Estimates, from a fitted model

Columns: ML-estimated shear modulus [GPa]; ML-estimated polycrystalline bulk modulus [GPa]; ML-estimated Debye temperature θ_D [kelvin]
MoTiV | 56 175 380
NbAl | 82 152 450
Ba0.54Co3.6Pt0.4Sb12 | 56 92 290
Sb0.16Al0.64Co6.32W0.88 | 95 208 430
Si2SnC | 67 114 460
Cr3N2 | 149 267 680
Ga0.61Ir0.414Rh0.046Lu0.93 | 42.5 109 220
CrNiPt | 108 212 380
Mn2.43Fe0.47Ca0.12Al1.98Ge0.09Si2.91O12 | 96 179 720
Mn2FeGa2 | 56 118 370
Ba2Tl2CoO6 | 39.0 106 260
MnAlTe2 | 16.8 32.1 190
SrTb4Ga2Ge2O14 | 71 156 470
LaTe2P0.7Ge1.3 | 23.1 44.0 210
Y0.99Ca0.01CrO3 | 107 201 600
ZrCrRuF10 | 23.3 31.9 320